Approximate values from a learned model for known or invented materials (not simulated directly).

compound, symmetry, method, solar-weighted absorptance of an optically thick sample [%]
HfMnNiB5, I4mm, ML-r2SCAN, 45.5